Surrogate-model predictions for real and hypothetical materials (not simulated directly):

## HfNi12CuPt2 (No. 123), (101) face
ML-r2SCAN results
specific surface energy: 2.27 J m⁻²

## NaWO3 (Pm-3m), (110) surface
ML-PBEsol results
specific surface energy: 1.42 J m⁻²

## ScZrZnGa (No. 216), (100) face
ML-r2SCAN results
specific surface energy: 1.71 J m⁻²

## MgVO3 (No. 148), (10-14) face
ML-r2SCAN results
specific surface energy: 1.05 J m⁻²

## W3N2 (No. 167), (01-114) face
ML-r2SCAN results
specific surface energy: 2.61 J m⁻²

## Sr2CuRuO6 (C2/m), (31-2) surface
ML-r2SCAN results
specific surface energy: 0.88 J m⁻²

## CuCo2 (No. 217), (110) face
ML-r2SCAN results
specific surface energy: 2.14 J m⁻²

## La2Sc3Ni5 (No. 25), (100) face
ML-r2SCAN results
specific surface energy: 1.18 J m⁻²

## Ni6AlGe (No. 123), (001) face
ML-r2SCAN results
specific surface energy: 2.23 J m⁻²

## LaAg3 (No. 221), (211) face
ML-r2SCAN results
specific surface energy: 0.84 J m⁻²

## LuYMgS4 (No. 74), (101) face
ML-r2SCAN results
specific surface energy: 0.80 J m⁻²

## HgZn4Te5 (No. 82), (210) face
ML-r2SCAN results
specific surface energy: 0.30 J m⁻²

## LiPa2S4 (No. 31), (010) face
ML-r²SCAN+rVV10 results
specific surface energy: 0.85 J m⁻²

## Mg3BN3 (P63/m), (11-20) surface
ML-r2SCAN results
specific surface energy: 1.41 J m⁻²

## Ba3InN (No. 194), (11-20) face
ML-r2SCAN results
specific surface energy: 0.38 J m⁻²

## BaCs2SnSe4 (P-421c), (001) surface
ML-r2SCAN results
specific surface energy: 0.24 J m⁻²

## La3AgS2 (No. 63), (131) face
ML-r²SCAN+rVV10 results
specific surface energy: 0.89 J m⁻²

## Tl2MoO6 (No. 150), (10-11) face
ML-r2SCAN results
specific surface energy: 0.63 J m⁻²

## Au2Hf3Al (C2221), (100) surface
ML-r2SCAN results
specific surface energy: 1.87 J m⁻²

## Ta2Zn3CdSiO12 (I212121), (100) surface
ML-r2SCAN results
specific surface energy: 0.92 J m⁻²

## Cs12Ag5BiSbV5Te24 (No. 22), (011) face
ML-r²SCAN+rVV10 results
specific surface energy: 0.22 J m⁻²

## Na2SnTeSe6 (No. 14), (11-1) face
ML-r2SCAN results
specific surface energy: 0.20 J m⁻²

## Ti35N36 (No. 187), (10-10) face
ML-r2SCAN results
specific surface energy: 2.15 J m⁻²

## YCr4BiRh2O14 (No. 19), (011) face
ML-r2SCAN results
specific surface energy: 1.33 J m⁻²

## Sc7Hf (No. 225), (100) face
ML-LDA results
specific surface energy: 1.28 J m⁻²

## CdPtSn2O6 (No. 65), (010) face
ML-r2SCAN results
specific surface energy: 1.04 J m⁻²

## YPtGe2 (No. 63), (151) face
ML-r2SCAN results
specific surface energy: 0.98 J m⁻²

## ZnCr7 (No. 123), (113) face
ML-PBEsol results
specific surface energy: 3.17 J m⁻²

## CaLa2Rh (No. 194), (10-12) face
ML-r2SCAN results
specific surface energy: 0.60 J m⁻²

## FrCoF4 (No. 2), (111) face
ML-r²SCAN+U results
specific surface energy: 0.23 J m⁻²

## SrSnS4 (No. 5), (10-1) face
ML-r2SCAN results
specific surface energy: 0.29 J m⁻²

## CuMn8S8 (F-43m), (211) surface
ML-r²SCAN+rVV10 results
specific surface energy: 0.83 J m⁻²